Surrogate-model predictions

1. 3C-SiC, In_C–V_C pair, q = -2: ML-predicted r2SCAN diffusion barrier 5.11 eV